Source of all values: a machine-learned model estimating the named method's output, not calculations or measurements. Some random noise has been added.

Using ML-estimated r2SCAN, we find that the interface segregation energy (lowest-energy interface site minus semiconductor bulk site) for the NbB2 (AlB2 type)/Si(110) heterointerface hosting N on a host lattice site (remark: an idealized interface) is -2.2 eV.
Our ML-estimated HSE06 estimate of the defect binding energy (pair and separate parts all uncharged, positive means bound) for one H atom in an interstitial position directly beside Zn at an interstitial site in germanium is 1.4 eV.
Applied to Ge containing the Cr interstitial attached to the N4V complex, ML-estimated HSE06 gives the sequential binding energy (energy with which the preformed neutral cluster holds one further neutral interstitial) as 1.59 eV.
For a system consisting of SiGe, ordered as zinc blende (the real alloy is random) with a single B atom replacing Si sitting right next to Au at a site normally held by Ge, the ML-estimated HSE06 neutral-pair binding energy is 0.1 eV.
For the nearest-neighbour pair of a single Ag atom replacing Sr and substitutional Ru on the Sr site in SrTiO3 (I4/mcm), the binding energy (separated minus paired, all defects neutral) at the ML-estimated HSE06 level of theory is 2.2 eV.
Result for the Te-on-Si substitution at the junction of TaPt2 and Si(001) (remark: an idealized interface), ML-estimated r2SCAN level, interface segregation energy (lowest-energy interface site minus semiconductor bulk site): about -1.65 eV.
For the neutral complex binding energy for the Ru interstitial and Bi occupying one O site side by side in litharge-type SnO, the ML-estimated HSE06 value is 1.12 eV.
With the ML-estimated r2SCAN functional, the segregation energy for the LaGe/Ge(001) heterointerface hosting substitutional Se on the Ge site (remark: an idealized interface) works out to about -2.8 eV.
ML-estimated HSE06 pair binding strength (energy by which the neutral pair lies below its separate neutral constituents) for the nearest-neighbour configuration of the Li interstitial and the Sc_i defect in SiGe, ordered as zinc blende (the real alloy is random): 0.87 eV.
Result for the 1NN complex of one Cl atom adsorbed on the sheet with one Cu atom adsorbed on the sheet in monolayer MoSe2, ML-estimated HSE06 level, pair binding strength (energy by which the neutral pair lies below its separate neutral constituents): 3.2 eV.
The ML-estimated r2SCAN+rVV10 data give the work of separation (relaxed separated slabs minus the joined interface, per unit area, with the impurity on its preferred side) for anti-rutile-type Ti2N(110) coated with Tl(0001), with Si at 1.40 monolayer coverage at the boundary (remark: this method has passed no lab check, and failed one on pairs that react) as 1.2 J/m².
System: the nearest-neighbour pair of Cr substituting for Ge and Nb at an interstitial site in Ge (remark: all defects neutral); functional: ML-estimated HSE06; defect-defect binding energy: about 2.8 eV.
